CuS2O6 (Cmmm), (170) surface by ML-DFT-r2SCAN -> surface energy 0.08 J/m²